# Learned estimates of DFT results for known or invented materials (not simulated directly)

| Formula | Space group | Case | Method | Remark | Result |
|---|---|---|---|---|---|
| BiScS3/SrHfO3 interface, coherently strained to (001)-oriented Ba0.5Pb0.5HfO3 | - | - | an ML model of a dielectric-dependent hybrid + SOC | this method failed a lab check | valence-band offset (BiScS3 minus SrHfO3) 0.92 eV |
| Ni2CO4 | Pnma | migration of the Ni interstitial, ion charge: 2, path: the easiest | ML-HSE06 on a learned potential's paths | - | Em 0.88 eV |
| La3Mg3Sn3Bi7 | P-43m | - | ML-DFT-HSE06 | - | estimated bandgap energy 0.05 eV |
| LaS(100) on a LiOH(001) substrate | - | - | ML-r2SCAN+rVV10 with HSE06 band edges | this method failed a lab check | electron barrier height 0.62 eV |
| Pnma GdScO3(110) on Pm-3m BaSnO3(100) | - | - | ML-r2SCAN+rVV10 with HSE06 band edges | 4f levels left out | valence-band offset (GdScO3 minus BaSnO3) 0.39 eV |
| HoMnPS(01-11) surface | P3m1 | from the bulk band edges | ML-DFT-HSE06 | 4f levels left out | E_vac − E_VBM 5.12 eV |
| Ti3B4(001) on a ZnSnF6(01-12) substrate | - | - | ML-r2SCAN+rVV10 with HSE06 band edges | this method failed a lab check | electron barrier height 0.20 eV |
| La0.5Y0.5ScO3/LaAl0.25Sc0.75O3 on K0.5Ag0.5NbO3(001) | - | - | an ML model of a dielectric-dependent hybrid + SOC | this method failed a lab check | valence-band offset (La0.5Y0.5ScO3 minus LaAl0.25Sc0.75O3) -0.05 eV |
| Sr7SnN6(010) surface | Pbcn | from the bulk band edges | ML-DFT-HSE06 | - | E_vac − E_VBM 2.62 eV |
| β-(AlxGa1−x)2O3 (x = 0.375)/β-(AlxGa1−x)2O3 (x = 0.75) interface, coherently strained to (−201)-oriented β-Al0.25Ga1.75O3 | - | - | an ML model of a dielectric-dependent hybrid + SOC | this method failed a lab check | conduction-band offset (β-Al1.5Ga0.5O3 minus β-Al0.75Ga1.25O3) 0.64 eV |
| Na6WO4(O2)2 | F222 | neutral O vacancy defect, oxygen-rich environment | ML-DFT-r2SCAN | - | formation energy 0.55 eV |
| Sr2In2O5(100)/ZnO(11-20) stack | - | - | ML-r2SCAN+rVV10 | this method failed a lab check | work of separation (WoS) 1.81 J/m2 |